Every entry in this file is a machine-learned estimate of what the listed functional would return, not a calculated or measured result. Some random noise has been added.

Note on a defect pair of an interstitial Li atom and an interstitial N atom in Ge: binding energy (positive if they attract) (between neutral defects) with ML-HSE06 is 1.3 eV.
If ML-HSE06 is used for a Pd dopant on a Si site adjacent to a Hf interstitial (Pd_Si–Hfᵢ) in zinc blende Si₀.₅Ge₀.₅ (alloy in an ordered configuration), the resulting binding energy (positive if they attract) (between neutral defects) is 2.3 eV.
With ML-HSE06, the binding energy Eb for neutral pair from neutral constituents (positive means attraction) for the complex formed by interstitial sodium and interstitial vanadium in α-germanium is 0.9 eV.
For the pairing energy for neutral pair from neutral constituents (energy cost of separating the pair) of Cr on Ge's site next to interstitial Nb in diamond-cubic Ge (Fd-3m), ML-HSE06 yields 2.8 eV.
Question: For a substitutional Sr dopant neighboring a Zn interstitial in Ge, what is the binding energy (positive if they attract) (between neutral defects) in ML-HSE06? Answer: 2.88 eV.
For the (Mg_{Si}–Sb_{Ge}) defect complex in zinc blende Si0.5Ge0.5 (No. 216, an ordered alloy), the E_bind (energy released on pairing) for neutral pair from neutral constituents at the ML-HSE06 level of theory is about 1.7 eV.
We consider Li on Si's site next to Mg on Ge's site in zinc-blende SiGe (F-43m, an ordered alloy), for which the ML-HSE06 pairing energy for neutral pair from neutral constituents (> 0 is attractive) is about 1.8 eV.
If ML-HSE06 is used for the defect in diamond cubic Si made by adding the Sc interstitial to the vacancy-dopant cluster Bi4V, the resulting interstitial detachment energy (cost of moving the added interstitial far from the cluster, all species neutral) is about 0.6 eV.
